| formula | symmetry | system | theory | result |
|---|---|---|---|---|
| Ti₂MgCaO₆ | R3, #146 | interstitial F (Fᵢ) | ML-r2SCAN, against HSE06's band edges | depth of the deepest CTL from the closest band edge 2.22 eV |
| Ga₂SiAg₂GeS₈ | R3, #146 | - | ML-r2SCAN+rVV10 and r2SCAN | largest squared electromechanical coupling coefficient for thickness vibration 0.90 % |
| Sr₂DyCdSn₂P₃Pd₆ | Amm2, #38 | - | ML-r²SCAN | lowest unscreened intraband plasma energy over electric-field directions 2.74 eV |
| TePdSe₃ | P2₁/m, #11 | - | ML-r²SCAN | solar absorptance at zero transmittance 44.6 % |
| CuTlCsBr₃ | P2₁/m, #11 | - | ML-r2SCAN+rVV10 | theoretical density 5.28 g cm⁻³ |
| YMgTe₂ | R3̄m, #166 | - | ML-r2SCAN+rVV10 | 650 nm reflectance 15.5 % |
| MoLaO₃ | C2/m, #12 | - | ML-r²SCAN | atomisation energy per atom including spin-orbit effects 6.39 eV/atom |
| ZrSr₂Tb₆ | Immm, #71 | - | ML-r²SCAN | ratio of absorption cross-section to particle volume for a small sphere suspended in water at wavelengths of 700 to 1350 nm 5.90 μm²/μm³ |
| GaCdBO₄ | I4̄, #82 | - | ML-r2SCANh, of the electrons alone, at long wavelengths | refraction index 1.80 |
| Hg₃Ga₂Mg₁₂Se₁₄S₃ | P1̄, #2 | - | ML-HSE06 | estimated smallest direct gap 1.89 eV |
| P63/mmc Zr2InN(0001) on Pm-3n V3Sb(110) | - | - | ML-r2SCAN+rVV10 | contact potential 0.74 eV |
| Ti₃Zr₂Ge | P6₃/mmc, #194 | - | ML-r²SCAN | lowest unscreened intraband plasma energy over electric-field directions 1.90 eV |